Compound, Space group, Case, Functional, Remark, Result
non-crystalline Hf20.6Mg19O60.3, -, -, ML-r²SCAN+rVV10, a learned potential made the glass, gravimetric density 7.13 g/cm3
interface of InP0.375As0.625 with Al0.6875Ga0.3125As0.1875Sb0.8125 on a (001) InP substrate, -, -, ML-HSE06 with spin–orbit coupling, this method failed a lab check, VBO (InAs0.625P0.375 − Al0.6875Ga0.3125As0.1875Sb0.8125) -0.49 eV
VTc2Sb, Fm-3m, (110) surface, ML-r²SCAN+rVV10, -, E_surf 2.38 J/m²
Sr4CoTi3O12, Im-3m, -, ML-r2SCAN, -, ΔE_f -3.07 eV/atom
MnCoC, P4/mmm, (001) surface, ML-r2SCAN, -, vacuum work function 4.24 eV
sodium orthoniobate, I-43m, -, ML-r2SCAN, -, mean linear CTE at room temperature 19.9 ppm/°C
a-FeTaB (atomic ratio Fe:Ta:B = 72:6:22), -, -, ML-r2SCAN, a learned potential made the glass, formation energy per atom 0.01 eV/atom
film of Co2B on CdTe(001), -, -, ML-r²SCAN with HSE06 band edges, this method failed a lab check, n-SBH 0.48 eV
"film of Sc3In on Si(001), with interfacial Pt", -, -, ML-r2SCAN, -, interface energy -1.04 J/m²
TiMn12 intermetallic, P-4m2, (110) face, ML-r2SCAN, -, E_surf 1.78 J/m²
VN(100) [Fm-3m]/VH2(111) [Fm-3m] junction, -, -, ML-r²SCAN+rVV10, this method failed a lab check, work of separation W_sep 1.89 J/m²
Ba6Mg2NiIr15 intermetallic, C222, -, ML-r²SCAN+rVV10, -, shear modulus G 43.7 GPa
Cu(ClO4)2, P-3, -, ML-HSE06, -, predicted bandgap energy 3.35 eV
sodium barium oxide Na2Ba4O5, P-3m1, -, ML-r²SCAN+rVV10, -, predicted bandgap energy 2.85 eV
Li2Mg2Cd4GeBi2S, Cmmm, -, ML-r²SCAN+rVV10, -, shear modulus G 24.2 GPa
FeSb4Mo3Pb4O24, Pmm2, -, ML-r²SCAN+U and HSE06, -, high-frequency relative permittivity 4.83
non-crystalline Hf24.5Mg6.3Sr4.1La2.2O62.8, -, -, ML-r²SCAN+rVV10, a learned potential made the glass, Young's modulus 124 GPa
interface of BaTi0.5Zr0.5O3 with CaHfO3 on a (001) K0.5Na0.5Ta0.75Nb0.25O3 substrate, -, -, an ML model of a dielectric-dependent hybrid with spin–orbit coupling, this method failed a lab check, CBO (CaHfO3 − BaZr0.5Ti0.5O3) 2.28 eV
non-crystalline GeSiTeSe (atomic ratio Ge:Si:Te:Se = 40:10:28:22), -, -, ML-r²SCAN+D3, a learned potential made the glass, formation energy per atom -0.02 eV/atom
non-crystalline Ga36.4Al3.6O60, -, -, ML-r2SCAN, a learned potential made the glass, static dielectric constant 10.9
non-crystalline Si32.4Zn1.4O66.2, -, -, ML-r2SCAN, a learned potential made the glass, static dielectric constant 3.93
ScP16Se4S2 (001) surface, P-1, -, ML-r²SCAN+rVV10, -, E_surf 0.16 J/m²
VZnMg6 intermetallic, Amm2, -, ML-r2SCAN, -, predicted bandgap energy 0.00 eV
indium tantalum oxide In2Ta2O5, C2/m, -, ML-r2SCAN, without LO-TO splitting, maximum zone-center phonon frequency (no LO-TO splitting) 765 cm^-1